ML-r2SCAN gives K3Sr2V3PbO12 in P-3, No. 147 a hole effective mass of 6 m_e.

ML-r2SCAN predicts that Si16C17 in P31m, No. 157 has an ion-clamped dielectric constant (r²SCAN) of 6.6.

ML-r2SCAN predicts that ZnMo3N6 in R3m, No. 160 has a formation energy per atom of -0.3 eV/atom.

ML-r2SCAN predicts that melt-quenched amorphous (Al2O3)0.286(TiO2)0.4(Bi2O3)0.143(HfO2)0.171 (remark: a learned potential made the glass) has a total dielectric constant (electronic + ionic) of 18.

ML-r2SCAN gives dilute-limit As incorporation in iridium in Fm-3m, No. 225 a ΔH_sol (elemental solute reference) of 1.6 eV.

ML-r2SCAN predicts that Sr5Mn2O8(O2)2 in P-1 has a formation energy per atom of -2.3 eV/atom.

ML-G0W0 with spin-orbit coupling gives BaSrH3Br in P3m1, No. 156 an estimated energy gap of 4.3 eV.

ML-r2SCAN gives Fe2Al3Te2 in P2/m a direction-averaged coefficient of linear thermal expansion (CLTE) at room temperature of 14 ×10⁻⁶ K⁻¹.

ML-r2SCAN+rVV10 predicts that Ni2Cr2Se5 in P63/mmc, No. 194 has a G of 38 GPa.

ML-r2SCAN+rVV10 predicts that bilayer CoPtTe4 (remark: this method failed a lab check) has a separation energy per unit area of 0.72 J/m².

ML-r2SCAN predicts that a (011) slab of sodium yttrium molybdate in P2/c, No. 13 (from the bulk band edges) has a VBM depth below vacuum of 7.8 eV.

ML-r2SCAN with hybrid band edges gives the amorphous Be0.8Al0.2O1.1/4H-SiC heterojunction (remark: a learned potential made the glass; this method failed a lab check) an electron barrier from 4H-SiC into Be0.8Al0.2O1.1 of 1.8 eV.